compound  space group  theory  electron effective mass mn* (density of states) [mₑ]
Li2AlNpO6  R3  ML-r2SCAN  24.0
ordered In0.5Al0.5Te2  C2/c  ML-r2SCAN  1.09
PBiS4  C2/m  ML-r2SCAN+rVV10  0.76
Be1 F6 Li1 Y1  P21/m  ML-r2SCAN  1.87
C11H10N4O3S2  P-1  ML-r2SCAN+rVV10  7.2
Tb3ONS2  C2/m  ML-r2SCAN  1.67
F1 Fe1 O3 Zn2  P4/nmm  ML-r2SCAN+U  13.5
F3 Na1 Ni1  Cmcm  ML-r2SCAN+U  12.5
Br9 Ca1 Fr3 Ge2  P-3m1  ML-r2SCAN+rVV10  0.72
Br12 Os1 Se2  P-1  ML-r2SCAN+rVV10  6.5
O5 Se2 Zn1  Imm2  ML-r2SCAN  2.36
Hf9H38C13N2O6  P-1  ML-r2SCAN+rVV10  7.0
Be2 Cs1 H7 Li2  Pnma  ML-r2SCAN  1.55
O7 Sc2 Si2  P-1  ML-r2SCAN+rVV10  8.4
Cr1 F1 In1 O4  C2/m  ML-r2SCAN  5.7
Ba1 Ge6 Se9 Sn2  P21/m  ML-r2SCAN+rVV10  0.66